Surrogate-model predictions

When Fd-3m MgSc2S4(100) on I4/mcm Ba3SiO5(001) is calculated with ML-r2SCAN+rVV10, the interface separation energy is 1.45 J m-2.

When P63/mmc AlTi4N3(0001) on P-6m2 TaN(10-11) is calculated with ML-r2SCAN+rVV10, the interface separation energy is 4.39 J m-2.

When calcium(110) on top of PtIn2(110) is calculated with ML-r2SCAN+rVV10, the interface separation energy is 2.08 J m-2.

We ran ML-r2SCAN+rVV10 on LaPd3(110) on top of barium triselenide (100) (remark: this method failed a lab check: work of separation) and found that its interface separation energy is 2.01 J m-2.

We ran ML-r2SCAN+rVV10 on cerium(001) on a S-terminated Ti2SC(0001) (211 MAX type) substrate (remark: this method has passed no lab check, and failed one on pairs that react) and found that its work of interfacial separation per unit area is 3.21 J m-2.

When BaNb4O6(001) on top of YIr2(110) is calculated with ML-r2SCAN+rVV10, the interface separation energy is 1.94 J m-2.

When Gd2BiO2(001) on top of scandium arsenide (100) is calculated with ML-r2SCAN+rVV10, the interface separation energy is 1.66 J m-2.

We ran ML-r2SCAN+rVV10 on aluminum phosphide (100) on top of Cs2HgO2(110) and found that its interface separation energy is 1.39 J m-2.

We ran ML-r2SCAN+rVV10 on dizirconium silicide (001) on top of NbRh3(110) and found that its interface separation energy is 4.95 J m-2.

We ran ML-r2SCAN+rVV10 on Ni(001) on Ta-ended Ta2AlC(0001) (211 MAX structure) (remark: this method has passed no lab check, and failed one on pairs that react) and found that its work of interfacial separation per unit area is 5.42 J m-2.

We ran ML-r2SCAN+rVV10 on gold(100) on top of ditungsten boride (211) and found that its interface separation energy is 3.29 J m-2.

When rubidium bromide (100) on top of Sr2SnS4(010) is calculated with ML-r2SCAN+rVV10, the interface separation energy is 0.32 J m-2.

When P4/nmm NaMgAs(001) on R-3m Sb2Te3(0001) is calculated with ML-r2SCAN+rVV10, the interface separation energy is 0.33 J m-2.

We ran ML-r2SCAN+rVV10 on zinc telluride (111)B on top of lithium oxide (111) and found that its interface separation energy is 0.39 J m-2.

When Fm-3m TiN(100) on C2/m CoGe(110) is calculated with ML-r2SCAN+rVV10, the interface separation energy is 2.37 J m-2.

When tantalum digermanide (10-11) on top of cobalt monogermanide (110) is calculated with ML-r2SCAN+rVV10, the interface separation energy is 3.07 J m-2.

When molybdenum phosphide (10-10) on top of potassium tetrachloroplatinate (001) is calculated with ML-r2SCAN+rVV10 (remark: this method failed a lab check: work of separation), the interface separation energy is 0.25 J m-2.

We ran ML-r2SCAN+rVV10 on hafnium carbide (100) on top of trinickel diselenide (10-11) and found that its interface separation energy is 1.54 J m-2.

We ran ML-r2SCAN+rVV10 on silver(100) on top of yttrium monosilicide (111) and found that its interface separation energy is 1.92 J m-2.

We ran ML-r2SCAN+rVV10 on I4/mmm HfH2(112) on F-43m CuI(110) (remark: this method failed a lab check: work of separation) and found that its interface separation energy is 1.02 J m-2.

We ran ML-r2SCAN+rVV10 on molybdenum mononitride (11-20) on top of PrMg(110) and found that its interface separation energy is 3.02 J m-2.

When platinum diarsenide (110) on top of barium stannate (100) is calculated with ML-r2SCAN+rVV10, the interface separation energy is 0.99 J m-2.

We ran ML-r2SCAN+rVV10 on zinc fluoride (100) on top of strontium titanate (110) and found that its interface separation energy is 2 J m-2.

When rubidium iodide (100) on top of tetragonal zirconia(100) is calculated with ML-r2SCAN+rVV10, the interface separation energy is 0.63 J m-2.

When YPt3(100) on top of lithium orthoniobate (110) is calculated with ML-r2SCAN+rVV10 (remark: this method failed a lab check: work of separation), the interface separation energy is 1.12 J m-2.

We ran ML-r2SCAN+rVV10 on P63/mmc TiSe(10-10) on R-3c InF3(10-14) (remark: this method failed a lab check: work of separation) and found that its interface separation energy is 1.46 J m-2.

We ran ML-r2SCAN+rVV10 on P42/mnm TiO2(101) on P-3m1 CaMg2Sb2(10-11) and found that its interface separation energy is 0.93 J m-2.

When Pm-3m TmAu(100) on R-3m MgCN2(01-12) is calculated with ML-r2SCAN+rVV10 (remark: this method failed a lab check: work of separation), the interface separation energy is 1.1 J m-2.

When silver(100) on top of Rb2HgO2(001) is calculated with ML-r2SCAN+rVV10 (remark: this method failed a lab check: work of separation), the interface separation energy is 0.33 J m-2.

When Nb4O5(100) on top of osmium(0001) is calculated with ML-r2SCAN+rVV10, the interface separation energy is 4.28 J m-2.

We ran ML-r2SCAN+rVV10 on indium(101) on top of zinc telluride (100) (remark: this method failed a lab check: work of separation) and found that its interface separation energy is 0.66 J m-2.

When Cmcm ZrSi(010) on Fd-3m ZrMo2(111) is calculated with ML-r2SCAN+rVV10, the interface separation energy is 4.41 J m-2.